Formula, Method, Result
IrSn2/SiGe (110) stack, ML-r²SCAN, interface energy 0.71 J/m²
I4/mmm Ba2SnO4(001) on Pnma GeSe(100), ML-r2SCAN+rVV10 with HSE06 band edges, valence offset (film less substrate) -2.08 eV